Machine-learning estimates for possibly hypothetical materials (not simulated directly):

We ran ML-r2SCAN+rVV10 on amorphous C75H25 at 2.692 g/cm³ (remark: a learned potential made the glass) and found that its formation energy E_f is 0.40 eV/atom.